Machine-learning estimates, not calculations

When the cubic LiGa(111)/cubic CeO2(111) interface is calculated with ML-estimated r2SCAN+rVV10 (remark: this method failed a lab check: work of separation), the work of separation is 1.28 J/m^2.
We ran ML-estimated r2SCAN+rVV10 on the cubic AlAs(110)/cubic CsCl(100) interface and found that its work of separation is 0.72 J/m^2.
When the Ca(001)/molybdenum disilicide-type MoSi2(001) interface is calculated with ML-estimated r2SCAN+rVV10 (remark: this method has passed no lab check, and failed one on pairs that react), the work of separation is 2.49 J/m^2.
We ran ML-estimated r2SCAN+rVV10 on the orthorhombic Au2O3(010)/monoclinic YTaO4(010) interface and found that its work of separation is 1.45 J/m^2.
We ran ML-estimated r2SCAN+rVV10 on the cubic PbSe(100)/tetragonal Bi2OS2(001) interface and found that its work of separation is 0.37 J/m^2.
When the W(110)/Mo-terminated cubic perovskite-type SrMoO3(001) interface is calculated with ML-estimated r2SCAN+rVV10 (remark: this method has passed no lab check, and failed one on pairs that react), the work of separation is 3.18 J/m^2.
When Pm-3m TbZn(110) on P63/m Nb3Te4(10-10) is calculated with ML-estimated r2SCAN+rVV10, the work of separation is 1.73 J/m^2.
When the hexagonal ScB2(11-20)/hexagonal NdGa2(0001) interface is calculated with ML-estimated r2SCAN+rVV10, the work of separation is 2.83 J/m^2.
When P-6m2 TaN(10-10) on P4/mmm FePt(001) is calculated with ML-estimated r2SCAN+rVV10, the work of separation is 3.39 J/m^2.
When the cubic Ta(110)/rhombohedral B6O(0001) interface is calculated with ML-estimated r2SCAN+rVV10 (remark: this method failed a lab check: work of separation), the work of separation is 4.38 J/m^2.
We ran ML-estimated r2SCAN+rVV10 on the tetragonal TiGa3(112)/cubic PrMg(110) interface and found that its work of separation is 2.25 J/m^2.
We ran ML-estimated r2SCAN+rVV10 on Fd-3m HfW2(100) on P-3m1 SrMg2As2(0001) (remark: this method failed a lab check: work of separation) and found that its work of separation is 2.65 J/m^2.